Machine-learning estimates (not first-principles results).

At the ML-r²SCAN level, the Cr₃Rh/amorphous ZrO₂ interface (remark: a learned potential made the glass) shows an unrelaxed work of separation of 2.9 J/m^2.
According to ML-r²SCAN, the (100) surface of TiNiSi (Pnma) has a vacuum work function of 3.1 eV.